- cubic ZrOS(110) covered by Nowotny–Juza LiZnP(110): ML-r²SCAN+rVV10 with HSE06 band edges VBO (LiZnP relative to ZrOS) 2.05 eV
- F-43m BAs(110) on Fddd Sc2Te3(001): ML-r²SCAN+rVV10 with HSE06 band edges VBO (BAs relative to Sc₂Te₃) -0.25 eV